Surrogate-model predictions

Calculations on titanium disilicide (021) [Cmcm]/RbTmS$_2$(0001) with ML-r2SCAN+rVV10 (remark: this method failed a lab check: work of separation) yield an ideal work of separation of 0.34 J/m². Calculations on Fm-3m Rb2Se(110) on F-43m ThNiSn(110) with ML-r2SCAN+rVV10 yield an ideal work of separation of 0.94 J/m². Calculations on triiron aluminide (100)/MgCu$_2$(111) with ML-r2SCAN+rVV10 yield an ideal work of separation of 3.17 J/m². With ML-r2SCAN+rVV10, we obtain for TiAlN$_2$(110) [rock salt (100)]/lanthanum fluoride selenide (0001) (remark: this method failed a lab check: work of separation) an ideal work of separation of 0.97 J/m². With ML-r2SCAN+rVV10, we obtain for erbium(10$\bar{1}$0)/LaMg(110) an ideal work of separation of 1.8 J/m². With ML-r2SCAN+rVV10, we obtain for LaMg$_3$(111)/calcium chromate (110) (remark: this method failed a lab check: work of separation) an ideal work of separation of 1.87 J/m². With ML-r2SCAN+rVV10, we obtain for Pnma Ni2Si(001) on I4/mmm Ba2ZrS4(001) (remark: this method failed a lab check: work of separation) an ideal work of separation of 1.44 J/m². Calculations on nickel(100)/iridium trifluoride (10$\bar{1}$1) with ML-r2SCAN+rVV10 (remark: this method failed a lab check: work of separation) yield an ideal work of separation of 2.32 J/m². Calculations on Sr$_2$Nb$_5$O$_9$(001)/strontium fluoride (110) with ML-r2SCAN+rVV10 (remark: this method failed a lab check: work of separation) yield an ideal work of separation of 0.93 J/m². With ML-r2SCAN+rVV10, we obtain for TmIn$_3$(100)/iridium(110) an ideal work of separation of 4.12 J/m². Calculations on lead sulfide (110)/germanium(100) with ML-r2SCAN+rVV10 yield an ideal work of separation of 1.06 J/m². Calculations on HoHg(110)/iron(110) with ML-r2SCAN+rVV10 yield an ideal work of separation of 3 J/m².